# Machine-learning estimates for known or invented materials (not simulated directly)

ML-r²SCAN run on Al3PdCa3Ge2 (P-62m) finished: interband imaginary permittivity ε″ at 1.25 eV = 22.8